ML-r2SCAN meta-GGA gives YCo2Cu5Pd3 (space group Imma) a ν of 0.337.
ML-r2SCAN meta-GGA gives Ba3 Cd3 Mn1 O16 Ti6 (space group P$\bar{4}$m2, no. 115) a saturation magnetic polarisation J$_{s}$ of 0.007 T.
ML-r2SCAN+SOC gives Rb1 S3 Si1 (space group P$\bar{1}$, no. 2) a k-linear conduction-band spin-splitting coefficient of 0.0000 eV Å.
ML-r2SCAN shifted to the HSE06 gap predicts that NaTlZrF6 (space group P-31c) has a 589 nm birefringence of 0.0064.
ML-HSE06+SOC predicts that CdSe/Ge grown on GaAs(001) has a predicted band gap of Ge of 0.68 eV.
ML-r2SCAN meta-GGA predicts that Cd1 Ir2 S10 Ti3 (space group Pnnm, no. 58) has a vibrational Helmholtz free energy at 600 K of -104 meV per atom.
ML-r2SCAN+rVV10 gives Fm-3m NbN(100) on R-3m TlErS2(0001) a minimum distance across the interface d$_{min}$ of 2.99 Å.
ML-r2SCAN+rVV10 predicts that ordered ScSb$_{0.75}$P$_{0.25}$ (space group Cmmm, no. 65) has a C$_{66}$ of 35.3 GPa.
ML-r2SCAN meta-GGA predicts that CaLa2Si8Cr (space group R-3m) has a spin-orbit-corrected formation energy per atom of -0.39 eV/atom.
ML-r2SCAN+rVV10 gives Cmcm YSi(001) on Im-3m Mo(110) a Φ(YSi) − Φ(Mo) of -1.45 eV.
ML-r2SCAN+SOC predicts that O4 P1 Tl1 (space group P2$_{1}$, no. 4) has a r2SCAN E$_{g}$ w/ SOC of 1.79 eV.
ML-r2SCAN+rVV10 predicts that an α-ThSiO$_{4}$ (100)/SiO$_{2}$ (001) [P4$_{1}$2$_{1}$2] junction has a minimum distance across the interface d$_{min}$ of 1.65 Å.
ML-HSE06 hybrid DFT gives GeBr4 (space group P21/c) a predicted E$_{g}$^dir of 4.22 eV.
ML-r2SCAN meta-GGA gives HfTh6ZrRu5 (space group P4/mmm) a cell volume per atom of 23.1 A^3/atom.
ML-r2SCAN meta-GGA gives Al1 Ir5 Ta4 (space group P4/mmm, no. 123) a cell volume per atom of 15.4 A^3/atom.
ML-r2SCAN meta-GGA gives Pu1 Ru1 S4 (space group Cc, no. 9) a highest zone-center longitudinal optical phonon frequency of 389 cm-1.
ML-HSE06+SOC gives AlAs$_{0.875}$Sb$_{0.125}$/Al$_{0.75}$Ga$_{0.25}$As grown on GaAs$_{0.0625}$P$_{0.9375}$(001) a predicted band gap of Al$_{0.75}$Ga$_{0.25}$As of 1.58 eV.
ML-r2SCAN meta-GGA predicts that Ca2 Si3 (space group Fdd2, no. 43) has a resistivity × MFP along the best axis of 52.9 ×10⁻¹⁶ Ω m².
ML-r2SCAN with HSE06 band edges predicts that La$_{5}$Si$_{3}$/CdZnTe$_{2}$ (001) (remark: this method failed a lab check) has a hole Schottky barrier of 1.31 eV.
ML-r2SCAN shifted to the HSE06 gap predicts that cubic Ba$_{2}$BiSbO$_{6}$ has a threshold energy for direct absorption of 10 per micrometer of 4.10 eV.
ML-r2SCAN meta-GGA predicts that Hf1 Ni1 O8 Ta2 (space group P$\bar{1}$, no. 2) has a predicted E$_{g}$^dir (with SOC) of 2.93 eV.
ML-r2SCAN meta-GGA gives Al6 Ge2 N1 Te3 (space group C2/m, no. 12) a spin-orbit-corrected formation energy per atom of -0.37 eV/atom.
ML-r2SCAN meta-GGA predicts that Ag3 Ca1 Sr4 (space group Pmmm, no. 47) has an ε$_{2}$ at 2 eV excluding the intraband (Drude) term of 5.66.
ML-r2SCAN meta-GGA gives Ti6AlCrMoAs4 (space group P-3m1) a largest principal plasma frequency of 2.38 eV.
ML-r2SCAN meta-GGA gives Mo1 Pd6 Sn1 (space group P4/mmm, no. 123) an ε$_{2}$ at 0.75 eV excluding the intraband (Drude) term of 51.
ML-r2SCAN meta-GGA gives F2 S1 Zr1 (space group R3m, no. 160) a specific heat capacity at constant volume c$_{V}$ (T = 298 K) of 0.531 J/g·K.
ML-r2SCAN meta-GGA predicts that Ga3 Ge9 Mg15 N2 V5 (space group Cmmm, no. 65) has a hyperbolic bandwidth of 0.013 eV.
ML-r2SCAN+rVV10 and HSE06 predicts that F13 Ni1 O2 Ta3 (space group Pc, no. 7) has an electronic polarizability of 19.3 Å³ per formula unit.
ML-r2SCAN+SOC predicts that Cl1 H17 N2 O3 S16 (space group P$\bar{1}$, no. 2) has a r2SCAN E$_{g}$ w/ SOC of 2.97 eV.
ML-r2SCAN meta-GGA predicts that Al1 Ga1 Li2 O4 (space group I$\bar{4}$, no. 82) has an effective mass of holes in the a–b plane of 3.5 mₑ.
ML-r2SCAN meta-GGA gives Na2 O7 Zr3 (space group P2$_{1}$/m, no. 11) (temp. 300 K) a wavenumber below which vibrational modes carry 50% of the heat current of 67.4 cm-1.
ML-r2SCAN+rVV10 predicts that LiMg6AlO8 (space group Fm-3m) has a m$_{dh}$* of 8.0 mₑ.